AgCo4Y(011) surface [Cmmm] | ML-PBEsol | surface energy per unit area: 1.90 J m-2
BaO2(100) surface [Pa-3] | ML-r2SCAN | surface energy per unit area: 0.32 J m-2
WBFe(010) surface [Cmcm] | ML-r2SCAN | surface energy per unit area: 2.98 J m-2
ScLaO3(0001) surface [R-3] | ML-r2SCAN | surface energy per unit area: 0.96 J m-2
GePtS(100) surface [Pca21] | ML-r²SCAN+rVV10 | surface energy per unit area: 1.51 J m-2
Bi2MgS4 [C2/m], (510) surface | ML-r2SCAN | surface energy per unit area: 0.31 J m-2
ordered InSb0.5As0.5(11-21) surface [P3m1] | ML-r²SCAN+rVV10 | surface energy per unit area: 0.61 J m-2
C10H8O3 [P-1], (001) surface | ML-r2SCAN | surface energy per unit area: 0.08 J m-2